Learned estimates of DFT results for materials that may not exist (not first-principles results)

MnIr2 (Immm, no. 71), manganese–iridium anti-site defect pair, charge: 0 / ML-r²SCAN / energy to exchange two nearby atoms: 0.40 eV
amorphous Zr48Hf28Nb24 oxide / ML-r²SCAN+rVV10 (remark: a learned potential made the glass) / density: 6.36 g/cm³
Pt2Te3(0001)/ScAlN2(100) [wurtzite (11-20)] interface, fit 2 / ML-r²SCAN+rVV10 with HSE06 band edges (remark: this method failed a lab check) / electron barrier: 3.21 eV
In0.3125Al0.6875As0.75Sb0.25/In0.1875Al0.8125As0.5625Sb0.4375 heterostructure on a (001) InP substrate / ML-HSE06+SOC (remark: this method failed a lab check) / hole barrier from the first layer into the second: -0.09 eV
HfS2 monolayer/Mg(10-10) interface / ML-r²SCAN+rVV10 / unrelaxed work of separation: 0.83 J/m²
amorphous Hf39Si38Fe23 oxide / ML-r²SCAN+rVV10 (remark: a learned potential made the glass) / density: 5.65 g/cm³
WS2 monolayer/HfTe2 interface / ML-r²SCAN+rVV10 / unrelaxed work of separation: 0.26 J/m²
Pd7GaGe2 (I4/mmm) / ML-r²SCAN / bulk modulus: 161 GPa
amorphous Ag0.29Te0.23S0.48 / ML-r²SCAN with HSE06's shift (remark: a learned potential made the glass; this method failed a lab check) / estimated Tauc gap: 0.70 eV
C15H17ClN2 (P-1) / ML-r²SCAN+rVV10 / formation energy: -0.09 eV/atom
Nb5W3 (Cmmm) / ML-r²SCAN / plasma frequency: 7.37 eV
AgTaO3/Ba0.5Sr0.5Zr0.25Ti0.75O3 heterostructure on a (001) K0.5Ag0.5Nb0.75Sb0.25O3 substrate / an ML model of a dielectric-dependent hybrid+SOC (remark: this method failed a lab check) / electron barrier from the first layer into the second: -0.19 eV